Machine-learning estimates for known or invented materials (not simulated directly).

* Sn (elemental tin) in P6₃/mmc, single zinc impurity atom: ML-r2SCAN solution energy referenced to the solute's elemental chemical potential 0.56 eV
* LaSc(AsO₄)₂ in P3̄m1, temp. 300 K: ML-r2SCAN isotopically pure κph 2.39 W m-1 K-1